Machine-learning estimates, not calculations

Pm-3m NbRh3(111) on Pmmn RuB2(100); ML-r2SCAN+rVV10; work of interfacial separation: 4.63 J m-2
PdGa(100) [P213]/silica(001) [I-42d] stack; ML-r2SCAN+rVV10 (remark: this method failed a lab check: work of separation); work of interfacial separation: 1.76 J m-2
magnesium fluoride (110) with a gold(001) overlayer; ML-r2SCAN+rVV10 (remark: this method failed a lab check: a work of adhesion's change between two substrates); work of separation (WoS): 0.53 J m-2
LaMg(110) [Pm-3m]/strontium metaniobate (010) [P21/c] stack; ML-r2SCAN+rVV10 (remark: this method failed a lab check: work of separation); work of interfacial separation: 1.94 J m-2